Estimated by a model fitted to DFT

ML-estimated HSE06 run on silicon, Pd on Si's site next to interstitial Co (remark: shallow levels aren't counted) finished: transition level for +1/0 relative to the VBM = 0.48 eV
ML-predicted HSE06 run on wurtzite GaN, first-neighbour pair formed by Ba occupying one Ga site and the Ge_Ga substitutional defect (remark: shallow levels aren't counted) finished: location of ε(+1/0) above the valence band edge = 0.71 eV
ML-estimated HSE06 run on α-quartz SiO2 in P3221, Li on Si's site next to Sn on Si's site (remark: shallow levels aren't counted) finished: location of ε(-1/-2) above the valence band edge = 4.17 eV
surrogate HSE06 run on zinc-blende AlAs, nearest-neighbor pair of interstitial Fe and a Si_Al substitution (remark: shallow levels aren't counted) finished: thermodynamic +2/+1 level above the valence band = 0.6 eV
ML-predicted HSE06 run on molybdenite (MoS2) in P63/mmc, O on S's site next to interstitial Mn (remark: shallow levels aren't counted) finished: transition level above valence band (+2/+1) = 0.8 eV
ML-HSE06 run on monoclinic HfO2 in P21/c, complex of a vacancy on the O site and interstitial Cu (remark: shallow levels aren't counted) finished: ε(0/-1) above the valence band maximum = 4.93 eV
estimated HSE06 run on B4 ZnO, N on O's site next to interstitial Cu (remark: shallow levels aren't counted) finished: +2/+1 level, VBM-referenced = 0.38 eV
ML-predicted HSE06 run on α-Al2O3, Ti on Al's site next to interstitial Be (remark: shallow levels aren't counted) finished: (+3/+2) level measured from the valence band maximum = 3.1 eV